Estimates for ideal, clean interfaces

Crystal	Theory	Ideal work of separation [J/m2]
Zr2InN(0001) [P6_3/mmc]/TbHg(110) [Pm-3m] stack	ML-r2SCAN+rVV10	2.81
4H SiC(11-20)/Cs2PtCl6(100) [Fm-3m] stack	ML-r2SCAN+rVV10	0.42